Task: estimate the ML-HSE06 result for Na3ScF6 (P21/c).
Answer: high-frequency dielectric constant 1.95

Task: estimate the ML-HSE06 result for cubic Cs₂Cd₂(SO₄)₃ (P2₁3).
Answer: high-frequency dielectric constant 2.52

Q: What does ML-r²SCAN and HSE06 give for monoclinic Tb₃TcO₇ (C2)?
A: The high-frequency dielectric constant is 4.67.

Q: What does ML-r2SCAN give for triclinic Si₃₉AlC₃₉As (P1)?
A: The electronic dielectric permittivity ε_el (r2SCAN meta-GGA) is 6.78.

Q: What does ML-r2SCAN give for triclinic HfCu₃O₅ (P1̄)?
A: The high-frequency dielectric constant is 6.24.

Task: estimate the ML-r²SCANh result for orthorhombic NaCuZnIn₂Te₅ (P2₁2₁2₁).
Answer: high-frequency dielectric constant 7.90

Q: What does ML-r2SCAN give for rhombohedral Sr₃LiSc₃Ta₁₅SbO₄₈ (R3̄c)?
A: The high-frequency dielectric constant is 4.62.

Task: estimate the ML-r2SCAN result for cubic copper vanadium selenide (P4̄3m).
Answer: electronic dielectric permittivity ε_el (r2SCAN meta-GGA) 7.76

Task: estimate the ML-r²SCAN and r²SCAN+rVV10 result for rhombohedral Sc₂AlCrO₆ (R3).
Answer: high-frequency dielectric constant 4.44

Task: estimate the ML-r²SCANh result for monoclinic Ca₂CoVO₆ (P2₁/c).
Answer: high-frequency dielectric constant 7.27

Task: estimate the ML-HSE06 result for orthorhombic GdMg₂O₂(PO₄) (Pnma).
Answer: high-frequency dielectric constant 2.96

Task: estimate the ML-HSE06, on the structure from r²SCAN+U result for Ti2Nb2V2Cu5O19 (P42mc).
Answer: high-frequency dielectric constant 5.05

Task: estimate the ML-r²SCAN and r²SCAN+rVV10 result for orthorhombic P₈SeS₇Cl₂₄ (Cmm2).
Answer: high-frequency dielectric constant 3.38

Task: estimate the ML-r2SCAN result for PbGa8Si7O28 (P1).
Answer: electronic dielectric permittivity ε_el (r2SCAN meta-GGA) 3.19

Q: What does ML-r2SCAN give for orthorhombic PbPtS₃ (Pnma)?
A: The high-frequency dielectric constant is 12.9.

Q: What does ML-r²SCAN and HSE06 give for trigonal Ba₇Si₂Bi₇I₇O₄₅ (P312)?
A: The high-frequency dielectric constant is 3.71.

Task: estimate the ML-r2SCAN result for monoclinic Zn₂Ga₂O₅ (P2/c).
Answer: high-frequency dielectric constant 3.87

Q: What does ML-r2SCAN give for monoclinic Sr₂CaMgAl₂Cl₁₄ (C2/c)?
A: The high-frequency dielectric constant is 2.71.

Q: What does ML-HSE06 give for monoclinic Na₃As₃P₂S₁₀ (P2/c)?
A: The high-frequency dielectric constant is 4.61.

Q: What does ML-HSE06 give for CaCoP2O7 (P21/c)?
A: The high-frequency dielectric constant is 2.79.

Q: What does ML-HSE06 give for rhombohedral BaNiCr₂O₈ (R3̄)?
A: The high-frequency dielectric constant is 3.89.

Q: What does ML-r2SCAN give for cubic TlPd₃O₄ (Fm3̄m)?
A: The electronic dielectric permittivity ε_el (r2SCAN meta-GGA) is 10.7.

Q: What does ML-HSE06 give for orthorhombic RaPdF₄ (Cmc2₁)?
A: The high-frequency dielectric constant is 2.67.

Q: What does ML-HSE06 give for triclinic SnGeP₄PbO₁₄ (P1̄)?
A: The high-frequency dielectric constant is 2.99.